Al0.4375Ga0.5625Sb/InSb on InAs(001)
functional: ML-HSE06 with spin–orbit coupling
predicted Eg(second layer): 0.131 eV

junction between InP and In0.5Al0.25Ga0.25As (substrate: GaAs0.375Sb0.625(001))
functional: ML-HSE06 with spin–orbit coupling
predicted Eg(second layer): 0.93 eV

junction between GaP0.6875Sb0.3125 and In0.75Al0.25As0.5P0.5 (substrate: InP(001))
functional: ML-HSE06 with spin–orbit coupling
predicted Eg(second layer): 1.37 eV

junction between In0.375Ga0.625As0.8125Sb0.1875 and AlAs (substrate: AlAs(001))
functional: ML-HSE06 with spin–orbit coupling
predicted Eg(second layer): 1.99 eV

junction between In0.625Al0.375As0.625P0.375 and In0.4375Al0.5625As (substrate: InP(001))
functional: ML-HSE06 with spin–orbit coupling
predicted Eg(second layer): 1.53 eV

junction between In0.375Al0.125Ga0.5As0.8125P0.1875 and AlAs0.5625Sb0.4375 (substrate: AlP0.5Sb0.5(110))
functional: ML-HSE06 with spin–orbit coupling
predicted Eg(second layer): 1.43 eV

junction between In0.0625Ga0.9375As0.5625Sb0.4375 and InAs0.25P0.75 (substrate: InP(001))
functional: ML-HSE06 with spin–orbit coupling
predicted Eg(second layer): 1.09 eV

junction between In0.0625Al0.9375Sb and Al0.4375Ga0.5625Sb (substrate: InP(001))
functional: ML-HSE06 with spin–orbit coupling
predicted Eg(second layer): 0.94 eV

In0.5Ga0.5As0.625Sb0.375/Al0.4375Ga0.5625As0.0625Sb0.9375 on InAs(001)
functional: ML-HSE06 with spin–orbit coupling
predicted Eg(second layer): 1.13 eV

junction between In0.6875Ga0.3125As and In0.5Al0.5As0.875Sb0.125 (substrate: InP(001))
functional: ML-HSE06 with spin–orbit coupling
predicted Eg(second layer): 1.20 eV

Al0.9375Ga0.0625As/In0.25Ga0.75As0.5Sb0.5 on InP(001)
functional: ML-HSE06 with spin–orbit coupling
predicted Eg(second layer): 0.523 eV

junction between CdS0.0625Se0.3125Te0.625 and Hg0.625Zn0.375Te (substrate: CdTe(001))
functional: ML-HSE06 with spin–orbit coupling
predicted Eg(second layer): 0.291 eV